# Surrogate-model predictions for real and hypothetical materials

Q: What does ML-r2SCAN with HSE06's shift give for non-crystalline 84Al<sub>2</sub>O<sub>3</sub>·16Y<sub>2</sub>O<sub>3</sub> (remark: a learned potential made the glass; this method failed a lab check)?
A: The estimated E<sub>g</sub> (Tauc) is 5.81 eV.

Task: estimate the ML-DFT (r2SCAN) result for a (110)-oriented orthorhombic InBa<sub>3</sub>As<sub>3</sub> surface (Pnma).
Answer: specific surface energy 0.54 J/m²

Q: What does ML-r2SCAN on a learned potential's paths give for Se_i migration in CeNp2Se3 (Fm-3m) (path: the easiest)?
A: The diffusion energy barrier is 0.43 eV.

Q: What does ML-r2SCAN+rVV10 give for orthorhombic AuK<sub>2</sub>Sb (Cmcm) (remark: without LO-TO splitting)?
A: The ω<sub>max</sub>(Γ) is 180 1/cm.

Q: What does ML-hybrid DFT (HSE06) give for O vacancy in Ca2ZrTiGe2O10 (P-1) (remark: further charges may be stable)?
A: The (+1/0) donor level above the valence band is 4.09 eV.

Task: estimate the ML-r2SCAN with HSE06 band edges result for Ti<sub>2</sub>N on InGaP<sub>2</sub> (001) (remark: this method failed a lab check).
Answer: Schottky barrier to the conduction band 0.79 eV

Task: estimate the ML-DFT (r2SCAN) result for tetragonal trilithium tantalate (Li<sub>3</sub>TaO<sub>4</sub>) (I-42m).
Answer: ε<sub>elec</sub> from r2SCAN 2.96

Task: estimate the ML-r2SCAN+rVV10 with HSE06 band edges result for orthorhombic Si<sub>2</sub>N<sub>2</sub>O (110) on hexagonal CdSe (10-10).
Answer: valence band step from CdSe to Si<sub>2</sub>N<sub>2</sub>O -1.27 eV

Q: What does ML-DFT (r2SCAN) give for a (10-11)-oriented hexagonal AlTiPd surface (P6<sub>3</sub>/mmc)?
A: The specific surface energy is 1.80 J/m².

Q: What does ML-r2SCAN with HSE06 band edges give for antimony-site tellurium (TeSb) in monoclinic YCa<sub>2</sub>SbO<sub>6</sub> (P2<sub>1</sub>/c) (Δμ at the growth limit of lowest defect ΔH<sub>f</sub>) (remark: further charges may be stable)?
A: The E<sub>form</sub> (E<sub>F</sub> at midgap) is 0.19 eV.

Q: What does ML-DFT (r2SCAN) give for a (100)-oriented cubic HgCo<sub>2</sub>Fe surface (Fm-3m)?
A: The specific surface energy is 1.10 J/m².

Task: estimate the ML-DFT (r2SCAN) result for non-crystalline Ge<sub>27</sub>Sb<sub>15</sub>Te<sub>36</sub>Se<sub>22</sub> (remark: a learned potential made the glass).
Answer: static k value 27.2

Task: estimate the ML-r2SCAN on a learned potential's paths result for interstitial lithium (Li<sub>i</sub>) diffusion in monoclinic lithium metastannate (Li<sub>2</sub>SnO<sub>3</sub>) (C2/c) (ion charge: 1, path: the easiest).
Answer: diffusion energy barrier 0.32 eV

Q: What does ML-r2SCAN+rVV10 with HSE06 band edges give for the Ag (111)–1L-GaSe interface (remark: this method failed a lab check)?
A: The Schottky barrier to the conduction band is 0.59 eV.

Q: What does ML-hybrid DFT (HSE06) give for orthorhombic ZnCaSiO<sub>4</sub> (Pnma)?
A: The estimated band-gap energy is 5.22 eV.

Task: estimate the ML-DFT (r2SCAN) result for trigonal Pt<sub>3</sub>AlNb<sub>2</sub>Hf<sub>4</sub>Y (P3m1).
Answer: electron-phonon resistivity at 300 K 65 μΩ·cm

Task: estimate the ML-r2SCAN+rVV10 result for BiICl2 (C2/m).
Answer: shear modulus 6.1 GPa

Task: estimate the ML-r2SCAN+rVV10 result for trigonal In<sub>2</sub>Bi<sub>2</sub>S<sub>5</sub> (P-3m1).
Answer: shear modulus 18.7 GPa

Task: estimate the ML-r2SCAN+rVV10 with HSE06 band edges result for interstitial hydrogen (H<sub>i</sub>) in trigonal SnBeNa<sub>2</sub>As<sub>2</sub> (P3m1) (Δμ at the growth limit of lowest defect ΔH<sub>f</sub>) (remark: further charges may be stable).
Answer: E<sub>form</sub> (E<sub>F</sub> at midgap) 1.17 eV

Q: What does ML-r2SCAN+U+rVV10 give for monoclinic CoIn<sub>2</sub>Br<sub>4</sub> (P2<sub>1</sub>/m)?
A: The estimated band-gap energy is 2.07 eV.

Task: estimate the ML-hybrid DFT (HSE06) result for monoclinic CdCa<sub>2</sub>Ba<sub>6</sub>Br<sub>18</sub> (P2<sub>1</sub>/c).
Answer: estimated band-gap energy 4.74 eV

Q: What does ML-r2SCAN+rVV10 with HSE06 band edges give for cubic LaSb (100) on cubic CeO<sub>2</sub> (111) (remark: this method failed a lab check)?
A: The Schottky barrier to the conduction band is 0.73 eV.

Q: What does ML-r2SCAN+rVV10 give for the IrO<sub>2</sub> (110)–1L-h-BN interface?
A: The unrelaxed work of adhesion is 0.70 J/m².

Q: What does ML-DFT (r2SCAN) give for a (001)-oriented tetragonal Au<sub>3</sub>Cu<sub>2</sub> surface (I4/mmm)?
A: The specific surface energy is 1.02 J/m².

Task: estimate the ML-DFT (r2SCAN) result for the Ga_La + La_Ga antisite pair in hexagonal lanthanum gallium oxide (LaGaO<sub>3</sub>) (P6<sub>3</sub>cm) (charge: 0).
Answer: swap energy ΔE<sub>swap</sub> for two nearby atoms 2.36 eV

Q: What does ML-DFT (r2SCAN) give for Ca<sub>5</sub>Si<sub>3</sub> on 4H-SiC (000-1)?
A: The γ<sub>int</sub> is 1.57 J/m².

Q: What does ML-DFT (r2SCAN) give for a (001)-oriented orthorhombic Pt<sub>2</sub>Ti<sub>5</sub>H<sub>8</sub> surface (Immm)?
A: The energy of adsorption of H<sub>2</sub>O (r²SCAN meta-GGA) is -0.54 eV.

Task: estimate the ML-DFT (r2SCAN) result for ScSe on ZnO (000-1).
Answer: γ<sub>int</sub> -3.93 J/m²

Task: estimate the ML-DFT (r2SCAN) result for a (105)-oriented orthorhombic Y<sub>5</sub>GeSe<sub>4</sub> surface (Immm).
Answer: specific surface energy 0.66 J/m²

Q: What does ML-r2SCAN+rVV10 with HSE06 band edges give for Cu(111) on SnO2(101) (rutile structure)?
A: The Schottky barrier to the conduction band is -0.03 eV.

Q: What does ML-r2SCAN with HSE06 band edges give for Hf<sub>2</sub>Ga on Ga<sub>2</sub>AsP (110) (remark: this method failed a lab check)?
A: The Schottky barrier to the conduction band is 0.89 eV.

Q: What does ML-DFT (r2SCAN) give for trigonal Hg<sub>6</sub>K<sub>2</sub>Ge (P-3m1)?
A: The shear modulus is 6.7 GPa.